These notes report only estimates from a machine-learned model of what the named methods would give, not calculations or measurements. Some random noise has been added.

Applied to interstitial Au at the junction of Au (fcc) and Si(001) (remark: an idealized interface), ML-predicted r2SCAN gives the segregation energy (best interface site versus semiconductor bulk, negative values favour pile-up) as -2.3 eV.
ML-predicted HSE06 puts the incremental interstitial binding energy for the Ni interstitial attached to a vacancy decorated with one Bi on adjacent substitutional sites in Si (remark: all defects neutral) at 2.5 eV.
We report the ML-predicted r2SCAN+rVV10 relaxed work of separation (cost per unit area of detaching the film, with the impurity on the more favourable face) for the interface between Cu(111) and trigonal boria-type B2O3(01-11) containing 5.1 atoms of Si per square nanometre (remark: this method failed a lab check: a work of adhesion's change between two substrates) as 0.4 J/m².
Result for the Al-on-Si substitution at the junction of Cu (fcc) and Si(111) (remark: an idealized interface), ML-predicted r2SCAN level, segregation energy per dopant atom: -1.51 eV.
With ML-predicted r2SCAN, the interface segregation energy (referenced to the dopant inside the semiconductor, negative if the best interface site attracts it) for the Ni_i defect at the boundary between Si(111) and a film of Os (remark: an idealized interface) is -1.8 eV.
The predicted attachment energy (one extra neutral interstitial joining a neutral cluster, positive if bound) for Fe at an interstitial site bound to a complex of one vacancy and two Be on adjoining lattice sites in Ge, using ML-predicted HSE06, is about 2.5 eV.
Checked the ML-predicted r2SCAN work of separation for CoAl(110) on rutile-type TiO2(101) with an amount of C equivalent to 0.72 ML between them (remark: not checked against measurements) and got 0.1 J/m².
With ML-predicted HSE06, the neutral binding energy (referenced to the two isolated neutral defects, positive if pairing is favoured) for a substitutional Cl atom immediately neighbouring substitutional W in silicon is 2.43 eV.
At the ML-predicted r2SCAN level, the interfacial segregation energy for an interstitial B atom at the interface of HfSi2 on Ge(001) (remark: an idealized interface) is -4.33 eV.
Within ML-predicted HSE06, the complex binding energy (sum of the two neutral formation energies minus that of the neutral pair) for Sb substituting for Se and one O atom in place of a host Se atom on neighbouring sites in monolayer WSe2 comes to 0.18 eV.
The ML-predicted HSE06 number for the pair dissociation energy (energy needed to split the neutral pair into isolated neutral defects) of the nearest-neighbour configuration of substitutional H on the Si site and Nb occupying one Ge site in SiGe, ordered as zinc blende (the real alloy is random) is 2.6 eV.
With the ML-predicted r2SCAN functional, the segregation energy per atom (most stable interface position minus a position inside the semiconductor) for an interface between NbCo2Ga and Si(001) containing a single Sn atom replacing Si (remark: an idealized interface) works out to about -1.3 eV.
